Task: estimate the ML-DFT-r2SCAN result for AlNW2 (No. 166).
Answer: Drude plasma frequency 5.21 eV

Task: estimate the ML-DFT-r2SCAN result for AgLuSn (No. 189).
Answer: Drude plasma frequency 1.76 eV

Q: What does ML-DFT-r2SCAN give for C2GeMoTa2Ti7 (No. 12)?
A: The Drude plasma frequency is 2.38 eV.

Q: What does ML-DFT-r2SCAN give for C2La6Se3Ti (No. 12)?
A: The Drude plasma frequency is 1.87 eV.

Task: estimate the ML-DFT-r2SCAN result for ordered Fe2Ga0.5Al2.5 (No. 123).
Answer: Drude plasma frequency 2.96 eV

Task: estimate the ML-DFT-r2SCAN result for Ag4Cu2Ni2Pt3Sn2 (No. 182).
Answer: Drude plasma frequency 4.70 eV

Task: estimate the ML-DFT-r2SCAN result for BiY8 (No. 189).
Answer: Drude plasma frequency 1.61 eV

Q: What does ML-DFT-r2SCAN give for Ag2Al11Au6Ca8 (No. 71)?
A: The Drude plasma frequency is 3.45 eV.

Q: What does ML-DFT-r2SCAN give for Hg3Mn2 (No. 194)?
A: The intraband plasma energy at the r2SCAN level is 4.07 eV.

Task: estimate the ML-DFT-r2SCAN result for SrPdCu5P2 (P4/mmm).
Answer: Drude plasma frequency 4.41 eV

Task: estimate the ML-DFT-r2SCAN result for TaMo2C2 (P21/c).
Answer: Drude plasma frequency 3.75 eV

Q: What does ML-DFT-r2SCAN give for Ti6AuSb2 (P-62m)?
A: The Drude plasma frequency is 2.16 eV.

Task: estimate the ML-DFT-r2SCAN result for Sn5Cu2Mg (I4/mmm).
Answer: Drude plasma frequency 7.50 eV

Q: What does ML-DFT-r2SCAN give for Ir6ScTi (No. 38)?
A: The Drude plasma frequency is 4.39 eV.

Task: estimate the ML-DFT-r2SCAN result for YCo2Sn2 (P4/nmm).
Answer: Drude plasma frequency 2.55 eV

Task: estimate the ML-DFT-r2SCAN result for Al6ScTi (No. 123).
Answer: Drude plasma frequency 4.73 eV

Task: estimate the ML-DFT-r2SCAN result for Cu3NiCr2 (P4/mmm).
Answer: Drude plasma frequency 3.40 eV

Q: What does ML-DFT-r2SCAN give for Au3Nb10SmTa2 (No. 47)?
A: The Drude plasma frequency is 2.88 eV.

Q: What does ML-DFT-r2SCAN give for LaTiNbB6 (P63/mmc)?
A: The intraband plasma energy at the r2SCAN level is 3.83 eV.

Task: estimate the ML-DFT-r2SCAN result for Ca3InPt8 (No. 166).
Answer: Drude plasma frequency 3.63 eV

Q: What does ML-DFT-r2SCAN give for PtTaVZn (No. 47)?
A: The Drude plasma frequency is 3.98 eV.

Task: estimate the ML-DFT-r2SCAN result for Au2CaLa3 (No. 26).
Answer: Drude plasma frequency 2.13 eV

Q: What does ML-DFT-r2SCAN give for Cu3Sc3V8 (No. 25)?
A: The Drude plasma frequency is 1.78 eV.

Task: estimate the ML-DFT-r2SCAN result for ScAuAl5 (P4/mmm).
Answer: Drude plasma frequency 5.22 eV

Q: What does ML-DFT-r2SCAN give for Pd5Cu4Al (P4/mmm)?
A: The Drude plasma frequency is 5.39 eV.

Q: What does ML-DFT-r2SCAN give for AgLaTl2 (No. 139)?
A: The Drude plasma frequency is 4.39 eV.

Task: estimate the ML-DFT-r2SCAN result for Au3CuSc6Zn14 (No. 166).
Answer: Drude plasma frequency 3.22 eV

Q: What does ML-r²SCAN+rVV10 give for Ca8Tm6Sb5S9 (P4/mmm)?
A: The Drude plasma frequency is 2.72 eV.

Q: What does ML-r²SCAN, from the Fermi surface give for Ta6PtGa (Pm-3)?
A: The directionally averaged Drude plasma energy is 3.39 eV.

Q: What does ML-DFT-r2SCAN give for CaHfIr2 (No. 123)?
A: The Drude plasma frequency is 4.81 eV.

Q: What does ML-DFT-r2SCAN give for Au6CaGe2 (No. 191)?
A: The Drude plasma frequency is 5.50 eV.

Task: estimate the ML-DFT-r2SCAN result for Ca3Sm4Zn20Co3Cu2 (P4/mmm).
Answer: Drude plasma frequency 2.72 eV